Surrogate-model predictions

ML-estimated HSE predicts that a nearest-neighbor S$_\text{N}$–Li$_\text{i}$ pair in GaN has a pairing energy (E$_F$ = E$_v$ + E$_g$/2, positive if bound) of -0.42 eV.
ML-predicted HSE gives Ga on Si's site next to Sn on C's site in 4H-SiC (P63mc) a pairing energy ((Ga$_\text{Si}$-Sn$_\text{C}$)$^{+1}$ formed from Ga$_\text{Si}^{-1}$ + Sn$_\text{C}^{+2}$, positive if bound) of 1.47 eV.
ML-predicted HSE gives a nearest-neighbor F$_\text{N}$–La$_\text{B}$ pair in zinc-blende BN a pairing energy ((F$_\text{N}$-La$_\text{B}$)$^{+1}$ formed from F$_\text{N}^{+1}$ + La$_\text{B}^{0}$, positive if bound) of 2.27 eV.
ML-predicted HSE gives a nearest-neighbor Vac$_\text{Si}$–Fe$_\text{i}$ pair in Si a pairing energy ((Vac$_\text{Si}$-Fe$_\text{i}$)$^{-2}$ formed from Vac$_\text{Si}^{-2}$ + Fe$_\text{i}^{0}$, positive if bound) of 1.92 eV.